Estimated by a model fitted to DFT

estimated hybrid DFT (HSE06) run on monoclinic HfO2 (P21/c), interstitial C next to interstitial Na (remark: shallow levels aren't counted) finished: charge-state transition level (5+/3+) referenced to the VBM = 2.63 eV
ML-DFT (r2SCAN) run on rutile germania, C hopping between interstitial positions, q=+4 finished: migration barrier = 1.28 eV
estimated hybrid DFT (HSE06) run on wurtzite GaN (P63mc), Sn on Ga's site next to Ti on Ga's site finished: pair binding energy for Fermi level at the valence band maximum (positive means attraction) = -0.42 eV
surrogate hybrid DFT (HSE06) run on gallium(III) arsenide (GaAs), Ga vacancy adjacent to substitutional Al on the Ga site (remark: shallow levels aren't counted) finished: charge-state transition level (−/2−) referenced to the VBM = 0.45 eV
ML-predicted hybrid DFT (HSE06) run on rutile titania (P4_2/mnm, tetragonal), substitutional Hf on the Ti site adjacent to substitutional C on the O site finished: pair binding energy for Fermi level in the middle of the gap (positive means attraction) = 0.09 eV
ML-estimated hybrid DFT (HSE06) run on monoclinic zirconium dioxide (P2_1/c, monoclinic), substitutional Zn on the Zr site adjacent to substitutional W on the Zr site finished: pair binding energy for (W_Zr–Zn_Zr)³⁺ from W_Zr²⁺ + Zn_Zr⁺ (positive means attraction) = 0.04 eV
ML-predicted hybrid DFT (HSE06) run on zinc blende GeSi, Na at an interstitial site adjacent to F at an interstitial site, ordered mixed crystal finished: pair binding energy for neutral defects (positive means attraction) = 1.66 eV
ML-hybrid DFT (HSE06) run on calcium fluoride (CaF2) (Fm-3m, cubic), substitutional Y on the Ca site adjacent to substitutional Cl on the F site finished: pair binding energy for neutral defects (positive means attraction) = 0.41 eV
ML-predicted hybrid DFT (HSE06) run on CuAu-I ordered InGaAs2 (P-4m2), interstitial In next to interstitial N, an ordered alloy finished: pair binding energy for neutral defects (positive means attraction) = 1.31 eV
ML-hybrid DFT (HSE06) run on silicon (Si), vanadium at an interstitial site adjacent to Sb on a lattice site finished: pair binding energy for (Sb_Si–vanadium_i)²⁺ from Sb_Si⁺ + vanadium_i⁺ (positive means attraction) = -0.2 eV
ML-predicted hybrid DFT (HSE06) run on 2H-WS2 (P63/mmc), Zn on W's site next to interstitial N finished: pair binding energy for Fermi level at the valence band maximum (positive means attraction) = 1.08 eV
ML-hybrid DFT (HSE06) run on cubic yttria (Ia-3, cubic), substitutional Zn on the Y site adjacent to an O-on-Y antisite defect finished: pair binding energy for Fermi level at the conduction band minimum (positive means attraction) = -1.44 eV
surrogate hybrid DFT (HSE06) run on HfZrO4 (Pc), Ca on Zr's site next to interstitial O, an ordered alloy finished: pair binding energy for (Ca_Zr–O_i)⁰ from Ca_Zr⁰ + O_i⁰ (positive means attraction) = 1.4 eV
estimated hybrid DFT (HSE06) run on wurtzite AlN (P63mc), Al on N's site next to Si on N's site (remark: shallow levels aren't counted) finished: charge-state transition level (3+/+) referenced to the VBM = 2.26 eV
ML-predicted hybrid DFT (HSE06) run on β-Ga2O3 (C2/m), F on O's site next to W on Ga's site finished: pair binding energy for (F_O–W_Ga)⁺ from F_O⁺ + W_Ga⁰ (positive means attraction) = 0.08 eV
estimated DFT (r2SCAN) run on ZnO (P63mc), Zr migration by the vacancy mechanism, wurtzite, on Zn's site, paired with a vacancy of Zn, charge 0 finished: migration barrier = 1.49 eV